According to ML-r²SCAN+rVV10, pyrochlore Ca2Ta2O7(100) with a monoclinic NbAs2(001) overlayer (remark: this method failed a lab check) has an interfacial work of separation of 1.47 J m-2.